Properties predicted by machine learning.

Task: estimate the ML-r2SCAN result for SrTiFeRuO6 [Pc] (remark: without LO-TO splitting).
Answer: highest phonon wavenumber at q = 0 (without LO–TO splitting) 735 cm-1

Task: estimate the ML-r²SCAN+rVV10 result for NpO2Hf2 [R-3m] (remark: without LO-TO splitting).
Answer: highest phonon wavenumber at q = 0 (without LO–TO splitting) 465 cm-1

Q: What does ML-r2SCAN give for ScTiMn4B8 [Immm] (remark: without LO-TO splitting)?
A: The highest phonon wavenumber at q = 0 (without LO–TO splitting) is 839 cm-1.

Task: estimate the ML-r²SCAN+rVV10 result for Cu2CaNiTe2Se2 [C2] (remark: without LO-TO splitting).
Answer: highest phonon wavenumber at q = 0 (without LO–TO splitting) 249 cm-1

Task: estimate the ML-r²SCAN+U result for Rb2TiUO6 [C2/c] (remark: without LO-TO splitting).
Answer: highest phonon wavenumber at q = 0 (without LO–TO splitting) 874 cm-1

Q: What does ML-r2SCAN give for BaMg2Al2N4 [Cm] (remark: without LO-TO splitting)?
A: The highest phonon wavenumber at q = 0 (without LO–TO splitting) is 740 cm-1.

Q: What does ML-r²SCAN+rVV10 give for Ba12Zn3GaSb2Te16 [Pmmm] (remark: without LO-TO splitting)?
A: The highest phonon wavenumber at q = 0 (without LO–TO splitting) is 196 cm-1.

Q: What does ML-r²SCAN+rVV10 give for GeTeSe2S2 [P-62c] (remark: without LO-TO splitting)?
A: The highest phonon wavenumber at q = 0 (without LO–TO splitting) is 383 cm-1.

Q: What does ML-r2SCAN give for K2ZnSnO4 [I-4] (remark: without LO-TO splitting)?
A: The highest phonon wavenumber at q = 0 (without LO–TO splitting) is 693 cm-1.

Task: estimate the ML-HSE06 result for ScGa2AlO6 [R3] (remark: without LO-TO splitting).
Answer: highest phonon wavenumber at q = 0 (without LO–TO splitting) 718 cm-1

Q: What does ML-r2SCAN give for La4Sc3LuO12 [P-1] (remark: without LO-TO splitting)?
A: The highest phonon wavenumber at q = 0 (without LO–TO splitting) is 661 cm-1.

Q: What does ML-r2SCAN give for Na2BiGaSe4 [R-3m] (remark: without LO-TO splitting)?
A: The highest phonon wavenumber at q = 0 (without LO–TO splitting) is 226 cm-1.

Q: What does ML-r2SCAN give for Sn4P6N12S [Cm] (remark: without LO-TO splitting)?
A: The highest phonon wavenumber at q = 0 (without LO–TO splitting) is 1252 cm-1.

Q: What does ML-r2SCAN give for Cd3Ga2Cr12Se24 [I-4m2] (remark: without LO-TO splitting)?
A: The highest phonon wavenumber at q = 0 (without LO–TO splitting) is 300 cm-1.

Task: estimate the ML-r2SCAN result for RaCaO2 [R-3m] (remark: without LO-TO splitting).
Answer: highest phonon wavenumber at q = 0 (without LO–TO splitting) 417 cm-1

Task: estimate the ML-r²SCAN+U result for Cu2FeAlO4 [P2/c] (remark: without LO-TO splitting).
Answer: highest phonon wavenumber at q = 0 (without LO–TO splitting) 751 cm-1

Task: estimate the ML-r2SCAN result for Pt5Si3 [Pbam] (remark: without LO-TO splitting).
Answer: highest phonon wavenumber at q = 0 (without LO–TO splitting) 411 cm-1

Q: What does ML-r2SCAN give for SrBe3O4 [P6_322] (remark: without LO-TO splitting)?
A: The highest phonon wavenumber at q = 0 (without LO–TO splitting) is 994 cm-1.

Task: estimate the ML-r2SCAN result for LiBeNbZnO5 [P-1] (remark: without LO-TO splitting).
Answer: highest phonon wavenumber at q = 0 (without LO–TO splitting) 899 cm-1

Task: estimate the ML-r2SCAN result for CuInZrSe3 [P21/m] (remark: without LO-TO splitting).
Answer: highest phonon wavenumber at q = 0 (without LO–TO splitting) 232 cm-1

Task: estimate the ML-r²SCAN+U result for MnFeNi4F12 [Pbcn] (remark: without LO-TO splitting).
Answer: highest phonon wavenumber at q = 0 (without LO–TO splitting) 538 cm-1

Task: estimate the ML-r²SCAN+rVV10 result for BaAgInTe3 [P21/m] (remark: without LO-TO splitting).
Answer: highest phonon wavenumber at q = 0 (without LO–TO splitting) 154 cm-1

Q: What does ML-r²SCAN+rVV10 give for ScInGaSe4 [P2_1/c] (remark: without LO-TO splitting)?
A: The highest phonon wavenumber at q = 0 (without LO–TO splitting) is 294 cm-1.

Q: What does ML-r²SCAN+D4 give for SbPo2 [C2] (remark: without LO-TO splitting)?
A: The highest phonon wavenumber at q = 0 (without LO–TO splitting) is 146 cm-1.